Surrogate-model predictions

4H-SiC, Co on C's site next to Si on C's site; ML-HSE06 (remark: shallow levels aren't counted); E_C − ε(+3/+2) 2.8 eV
wurtzite GaN [P63mc], Na_Ga substitutional defect directly beside a single Hf atom replacing Ga; ML-estimated HSE06 (remark: shallow levels aren't counted); 0/-1 level below the conduction band minimum 2.49 eV